Estimates for ideal, clean interfaces

ML-predicted r2SCAN+rVV10 gives AuSn(10-10) [P6_3/mmc] on a Ba2ZrO4(001) [I4/mmm] substrate (remark: this method failed a lab check: work of separation) a W_sep of 0.97 J/m^2.

ML-predicted r2SCAN+rVV10 gives CuAl2(110) [I4/mcm] on an YZn(100) [Pm-3m] substrate a W_sep of 2.73 J/m^2.

ML-predicted r2SCAN+rVV10 predicts that ZrTe2(0001) [P-3m1] on a Cs2PtCl6(110) [Fm-3m] substrate (remark: this method failed a lab check: work of separation) has a W_sep of 0.17 J/m^2.

ML-predicted r2SCAN+rVV10 gives Fm-3m Rh(111) on P42/mnm CrO2(101) a W_sep of 2.42 J/m^2.

ML-predicted r2SCAN+rVV10 gives YSi2(10-10) [P6/mmm] on a Pt(111) [Fm-3m] substrate a W_sep of 4.17 J/m^2.

ML-predicted r2SCAN+rVV10 gives Pm-3m TbHg(110) on F-43m NbRuSb(100) (remark: this method failed a lab check: work of separation) a W_sep of 2.49 J/m^2.

ML-predicted r2SCAN+rVV10 gives YB2(10-11) [P6/mmm] on a Zr(10-10) [P6_3/mmc] substrate a W_sep of 3.22 J/m^2.

ML-predicted r2SCAN+rVV10 predicts that Im-3m Ir3Ge7(100) on Im-3m V(100) has a W_sep of 3.9 J/m^2.

ML-predicted r2SCAN+rVV10 gives YGe3(021) [Cmcm] on a CaPdF6(11-20) [R-3] substrate (remark: this method failed a lab check: work of separation) a W_sep of 2.81 J/m^2.

ML-predicted r2SCAN+rVV10 gives AuSn4(110) [Ccce] on a Ti5Si4(001) [P4_12_12] substrate a W_sep of 2.5 J/m^2.

ML-predicted r2SCAN+rVV10 predicts that Fm-3m CoSi2(111) on C2/c ZrMo2O8(20-1) (remark: this method failed a lab check: work of separation) has a W_sep of 1.56 J/m^2.

ML-predicted r2SCAN+rVV10 gives ZrPtGe(100) [Pnma] on a Ru(10-10) [P6_3/mmc] substrate a W_sep of 4.69 J/m^2.